A fitted model's guesses for real and hypothetical materials.

ML-r2SCAN gives amorphous Si57Mg35Ba8 oxide (remark: a learned potential made the glass) a static dielectric constant of 6.93.